Zr<sub>9</sub>Mo<sub>3</sub>W<sub>4</sub>N<sub>24</sub> [P6<sub>3</sub>/mcm, no. 193] was studied in ML-HSE06, where its predicted band-gap energy equals 0.25 eV.
Within ML-r2SCAN, Ru and Y on each other's sites in Y3RuIn3Si2 [P-62m] (charge: 0) is found to have a defect formation energy E<sub>form</sub> of a closely spaced antisite pair of 3.63 eV.